Estimates from a network trained on simulations for possibly hypothetical materials (not simulated directly)

Crystal	Symmetry	Theory	ρ(300 K) [μΩ-cm]
ThY$_8$N$_6$	R$\bar{3}$, #148	ML-r2SCAN meta-GGA	31.6
BiCu3Te4	R32	ML-PBEsol with spin–orbit coupling	58